Properties predicted by machine learning (not simulated directly)

Compound & Symmetry & System & Method & Remark & Result \\
\hline
two-layer NbTe$_{2}$ & - & - & ML-r2SCAN+rVV10 & this method failed a lab check & work of separation 0.452 J/m² \\
Pd$_{5}$IrTi$_{4}$ & P4/mmm, no. 123 & - & ML-r2SCAN meta-GGA & - & predicted band gap 0.00 eV \\
cadmium ferrite & Cmcm, no. 63 & (110) surface plane & ML-r2SCAN meta-GGA & - & ionization potential 5.32 eV \\
Ta$_{3}$CrSe$_{8}$ & P$\bar{3}$1m, no. 162 & - & ML-r2SCAN+rVV10 & - & predicted band gap 0.00 eV \\
Eu$_{2}$NbZn$_{4}$Si$_{4}$Ir & Pnma, no. 62 & - & ML-r2SCAN meta-GGA & - & plasma frequency 1.92 eV \\
Pb$_{2}$Ra$_{3}$O$_{7}$ & P$\bar{6}$m2, no. 187 & - & ML-r2SCAN meta-GGA & - & bulk modulus 93 GPa \\
Ti$_{2}$AlC(0001) [P6$_{3}$/mmc]/SnO$_{2}$(110) [P4$_{2}$/mnm], coincidence cell 2 & - & - & ML-r2SCAN+rVV10 with HSE06 band edges & this method failed a lab check & electron barrier -0.58 eV \\
W$_{12}$Sc$_{11}$ZnO$_{48}$ & P1, no. 1 & - & ML-r2SCAN, quasi-harmonic to first order & - & mean linear thermal expansion at 300 K by r2SCAN 4.8 10⁻⁶/K \\